Estimates, from a fitted model

For each compound: ML-estimated bulk modulus [GPa]; ML-estimated Vickers hardness [HV]
Fe3Br5 20.0, 117
YMg0.46Ga0.54 57, 308
monoclinic Mn3Sr2S8 [C2/m, monoclinic] 52, 296
O5As3Te13 25.3, 150
ZrAsSe 104, 454
Eu2Pt2O7 197, 1053
W2Ni2K 82, 504
Co4InTb 127, 488
Pd2Ca3 45.7, 220
CoMgY 56, 367
SnSi3Te4 30.4, 154
Ta0.26W0.74B 345, 2929
Os0.6Ru0.4B 380, 1341
K50N2 3.74, 13.0
Ti0.25Mn0.75Ge 122, 618
Al6Tm [R-3m] 82, 338